Approximate values from a learned model for possibly hypothetical materials (not first-principles results):

Formula	Symmetry	System	Method	Surface energy [J/m2]
Zn3ZrPN5	P21	(012) surface	ML-r2SCAN+rVV10	1.8